compound; theory; interface energy [J m⁻²]
HfC on AlN(0001); ML-DFT-r2SCAN; 1.7
TaNi3 on CdSe(10-10); ML-DFT-r2SCAN; 1.1
CaPb3 on Si(110), with segregated C; ML-DFT-r2SCAN; 0.8
Ga on 4H-SiC(000-1); ML-DFT-r2SCAN; 1.4